# Values estimated by a neural network (not calculations)

Compound & Symmetry & Case & Functional & Surface energy per unit area [J/m²] \\
\hline
Sm2FeGe4 & #38 & (1 1 3) face & ML-DFT-r2SCAN & 1.0 \\